Task: estimate the ML-DFT (r2SCAN) result for Fe8Ir [I4/mmm, No. 139] (remark: without LO-TO splitting).
Answer: highest optical phonon frequency at Γ 296 cm^-1

Task: estimate the ML-hybrid DFT (HSE06) result for Al2CaSe2 [P6_3/mmc, No. 194] (remark: without LO-TO splitting).
Answer: highest optical phonon frequency at Γ 418 cm^-1

Q: What does ML-DFT (r2SCAN) give for Ba4Hf2P2PtWO18 [P21/c] (remark: without LO-TO splitting)?
A: The highest optical phonon frequency at Γ is 1082 cm^-1.

Task: estimate the ML-DFT (r2SCAN) result for Bi2GeLi3S2Te3 [P2_1/c, No. 14] (remark: without LO-TO splitting).
Answer: highest optical phonon frequency at Γ 387 cm^-1

Q: What does ML-r²SCAN+rVV10 give for AmCsO4 [P4/nbm, No. 125] (remark: without LO-TO splitting)?
A: The highest optical phonon frequency at Γ is 830 cm^-1.

Task: estimate the ML-r²SCAN+U result for F6Li2MnPb [R3, No. 146] (remark: without LO-TO splitting).
Answer: highest optical phonon frequency at Γ 480 cm^-1

Q: What does ML-DFT (r2SCAN) give for As2PPd11V2W [Pm, No. 6] (remark: without LO-TO splitting)?
A: The highest optical phonon frequency at Γ is 317 cm^-1.

Task: estimate the ML-hybrid DFT (HSE06) result for Hf4O16Sn3Ti [Immm, No. 71] (remark: without LO-TO splitting).
Answer: highest optical phonon frequency at Γ 805 cm^-1